These calculated values have been blurred a little, so none is exact.

Turning to an aluminum substitutional on titanium paired with a nitrogen substitutional on oxygen in anatase TiO$_2$ (I4$_1$/amd), the approximate r2SCAN (2−/+) defect level above the top of the valence band amounts to 1.31 eV.
Estimated (−/0) defect level above the top of the valence band for a boron substitutional on aluminum paired with a zirconium substitutional on aluminum in AlN (approximate r2SCAN): about 4.32 eV.
[approximate HSE06] The (3−/−) defect level above the top of the valence band for Hf on La's site next to interstitial O in hexagonal La2O3 (P-3m1) (remark: the host may rearrange around Hf_La–O_i(-3)) is 5.6 eV.
For the (0/+) defect level above the top of the valence band of Si on Al's site next to a vacancy of Al in wurtzite AlN (P63mc), approximate PBE0 yields 1.68 eV.
For a boron substitutional on silicon paired with hydrogen in an interstitial position in 4H-SiC (remark: at or just beyond a band edge in HSE06), we find the approximate HSE06 (2−/−) defect level above the top of the valence band to be 2.99 eV.
Question: For an indium substitutional on zinc paired with an oxygen-site vacancy in ZnO, what is the (+/3+) defect level above the top of the valence band in approximate HSE06? Answer: about 0.58 eV.
Q: What is the approximate r2SCAN (+/3+) defect level above the top of the valence band for an oxygen-site vacancy paired with hydrogen in an interstitial position in bixbyite In$_2$O$_3$ (remark: the atom fills the vacancy)? A: 0.8 eV.
The approximate HSE06 (4+/5+) defect level above the top of the valence band for N on O's site next to Sn on Hf's site in monoclinic HfO2 (P21/c) (remark: the host may rearrange around N_O–Sn_Hf(+5)) is 0.19 eV.
What does approximate HSE06 give for the (0/+) defect level above the top of the valence band of an aluminum substitutional on lanthanum paired with an oxygen-site vacancy in hexagonal La$_2$O$_3$? about 4.9 eV.
The (+/2+) defect level above the top of the valence band that approximate PBE0 assigns to a hafnium substitutional on indium paired with a nitrogen substitutional on oxygen in bixbyite In$_2$O$_3$ is about 2.33 eV.
The short answer is that the approximate r2SCAN (+/2+) defect level above the top of the valence band for a boron substitutional on magnesium paired with an oxygen-site vacancy in MgO (remark: B_Mg–v_O can rearrange into a lower defect) is about 3.5 eV.
In this work, the (4−/2−) defect level above the top of the valence band for a sulfur substitutional on oxygen paired with a hafnium-site vacancy in monoclinic HfO$_2$ (P2$_1$/c) (remark: S_O–v_Hf can rearrange into a lower defect) at the approximate r2SCAN level is about 2.8 eV.
Going by approximate r2SCAN, the (0/2+) defect level above the top of the valence band for a boron substitutional on magnesium paired with hydrogen in an interstitial position in MgO should be about 2.45 eV.
Applied to a carbon substitutional on oxygen paired with an oxygen-site vacancy in sapphire (Al$_2$O$_3$), approximate r2SCAN gives the (−/0) defect level above the top of the valence band as 4.65 eV.
Applied to Cl on O's site next to a vacancy of O in monoclinic ZrO2 (P21/c), approximate r2SCAN gives the (2+/3+) defect level above the top of the valence band as 3.06 eV.
